Machine-learning estimates for possibly hypothetical materials.

With ML-HSE06, we obtain for O7TaY3 (Imm2) an optical permittivity ε_opt of 3.95.
With an ML model of a dielectric-dependent hybrid + spin-orbit coupling, we obtain for K0.5Ag0.5Ta0.5Nb0.5O3/Ba0.5Sr0.5ZrO3 on KNbO3(001) (remark: this method failed a lab check) a CBO (second layer relative to the first layer) of 1.88 eV.